- WNb2Zn3Al (P4/nmm), (102) surface: ML-r2SCAN work function 4.37 eV
- C16H14IVO (P21): ML-r²SCAN+rVV10 mean electron effective mass 14.3 electron masses
- Sc6GeS4 (C2/m): ML-r2SCAN shear modulus 52 GPa
- a-TiSiON (18.2 at.% Ti, 16.2 at.% Si, 59 at.% O and 6.6 at.% N): ML-r2SCAN (remark: a learned potential made the glass) estimated gap with tail states 2.40 eV